Surrogate-model predictions

Q: What does estimated HSE give for a beryllium dopant on a gallium site adjacent to a hafnium dopant on a gallium site in alpha-gallium nitride?
A: The complex binding energy (> 0 is attractive) for Be_Ga^{1-} + Hf_Ga^{1+} ⇌ (Be_Ga-Hf_Ga)^{0} is 0.59 eV.

Q: What does ML-predicted HSE give for a cadmium dopant on a hafnium site adjacent to a lanthanum dopant on a hafnium site in ferroelectric orthorhombic hafnium oxide?
A: The complex binding energy (> 0 is attractive) for Cd_Hf^{0} + La_Hf^{1+} ⇌ (Cd_Hf-La_Hf)^{1+} is 0.96 eV.